Machine-learning estimates, not calculations

estimated r2SCAN predicts that vacancy-assisted Sn on Zn sites (with V_Zn) in charge state -2 in zinc-blende ZnTe has a migration energy of 1.54 eV.
ML-estimated r2SCAN predicts that B atom at an interstitial site [+3] in GeO2 (rutile) has a migration barrier of 1.04 eV.
ML-r2SCAN predicts that C(i) [0] in ZrO2 (monoclinic) has a migration energy of 2 eV.
ML-r2SCAN gives Co migration by the interstitial mechanism in GaAs in F-43m (zinc-blende, charge +2) an energy barrier for diffusion (excluding formation) of 0.5 eV.